Surrogate-model predictions

| formula | functional | remark | W_sep [J m-2] |
|---|---|---|---|
| NbB₂(0001) [P6/mmm]/Ru(101̄1) [P6₃/mmc] interface | estimated r2SCAN+rVV10 | - | 5.93 |
| ZrPtGe(101) [Pnma]/Hf₂S(101̄0) [P6₃/mmc] interface | estimated r2SCAN+rVV10 | - | 2.75 |
| Bi₂SiO₅(110) [Cmc2₁]/Sr₂B₂O₅(001) [P2₁/c] interface | estimated r2SCAN+rVV10 | - | 1.51 |
| MgSiAs₂(110) [I4̄2d]/CdSiAs₂(110) [I4̄2d] interface | estimated r2SCAN+rVV10 | - | 1.49 |
| ScPt(111) [Pm3̄m]/Ti₂GaC(0001) [P6₃/mmc] interface | estimated r2SCAN+rVV10 | - | 3.71 |
| Fm-3m SrSe(100) on Ia-3 Lu2O3(100) | estimated r2SCAN+rVV10 | - | 0.88 |
| Rb₂HgO₂(001) [I4/mmm]/AgCl(100) [Fm3̄m] interface | estimated r2SCAN+rVV10 | - | 0.34 |
| Ir(110) [Fm3̄m]/LaCu₂(101̄0) [P6/mmm] interface | estimated r2SCAN+rVV10 | - | 4.67 |
| Ag(001)/BeAl₂O₄(101) interface | estimated r2SCAN+rVV10 | this method failed a lab check: a work of adhesion's change between two substrates | 0.85 |
| Ti₅Al₂C₃(0001) [R3̄m]/CaAl₄O₇(110) [C2/c] interface | estimated r2SCAN+rVV10 | this method failed a lab check: work of separation | 2.35 |
| Ti(101̄1) [P6₃/mmc]/B₆P(101̄1) [R3̄m] interface | estimated r2SCAN+rVV10 | this method failed a lab check: work of separation | 5.05 |
| NiMnSb(110) [F4̄3m]/Ta(100) [Im3̄m] interface | estimated r2SCAN+rVV10 | - | 3.46 |
| Cr₂AlC(0001) [P6₃/mmc]/BiI₃(011̄2) [R3̄] interface | estimated r2SCAN+rVV10 | this method failed a lab check: work of separation | 2.05 |
| ZrRu(110) [Pm3̄m]/PbTiO₃(100) [Pm3̄m] interface | estimated r2SCAN+rVV10 | this method failed a lab check: work of separation | 2.33 |
| Os(0001)/MgWO₄(1̄11) interface | estimated r2SCAN+rVV10 | this method failed a lab check: a work of adhesion's change between two substrates | 1.43 |
| Fe(110) [Im3̄m]/YGe(001) [Cmcm] interface | estimated r2SCAN+rVV10 | - | 2.64 |
| Pm-3m Fe4N(100) on Pm-3m LaMg(100) | estimated r2SCAN+rVV10 | - | 2.62 |
| PdCu₃(100) [Pm3̄m]/NbGa₃(101) [I4/mmm] interface | estimated r2SCAN+rVV10 | - | 3.25 |
| Co(110) [Fm3̄m]/CuAl(101̄) [C2/m] interface | estimated r2SCAN+rVV10 | - | 3.81 |
| KErTe₂(0001) [R3̄m]/Fe₂O₃(0001) [R3̄c] interface | estimated r2SCAN+rVV10 | - | 0.8 |
| Co₂Si(001) [Pnma]/PbTe(100) [Fm3̄m] interface | estimated r2SCAN+rVV10 | this method failed a lab check: work of separation | 1.44 |
| HfZrO₄(001) [P2₁] [ferroelectric hafnia (100)]/BN(100) [F4̄3m] interface | estimated r2SCAN+rVV10 | - | 5.08 |
| SrRuO₃(100) [Pnma]/P(010) [Cmce] interface | estimated r2SCAN+rVV10 | this method failed a lab check: work of separation | 0.84 |
| I-42d CaGeN2(110) on R-3m BaTiF6(01-12) | estimated r2SCAN+rVV10 | - | 0.81 |
| Sr₃SiO(100) [Pnma]/Sc₄C₃(110) [I4̄3d] interface | estimated r2SCAN+rVV10 | - | 1.56 |
| P4/mmm TiAl(001) on P-3m1 AgScSe2(0001) | estimated r2SCAN+rVV10 | this method failed a lab check: work of separation | 2.32 |
| Rh(111) [Fm3̄m]/ZrGe(001) [Pnma] interface | estimated r2SCAN+rVV10 | - | 3.78 |
| Cmcm Nb2B3(010) on Fm-3m Rb2O(110) | estimated r2SCAN+rVV10 | this method failed a lab check: work of separation | 1.5 |
| C(111) [Fd3̄m]/NaI(100) [Fm3̄m] interface | estimated r2SCAN+rVV10 | - | 0.38 |
| SnWO₄(010) [Pnna]/CaPtF₆(011̄2) [R3̄] interface | estimated r2SCAN+rVV10 | - | 0.37 |
| NbB₂(101̄1) [P6/mmm]/Ti₂AlN(0001) [P6₃/mmc] interface | estimated r2SCAN+rVV10 | - | 4.69 |
| ScNi₂(111) [Fd3̄m]/LaZn₅(101̄0) [P6/mmm] interface | estimated r2SCAN+rVV10 | - | 3.18 |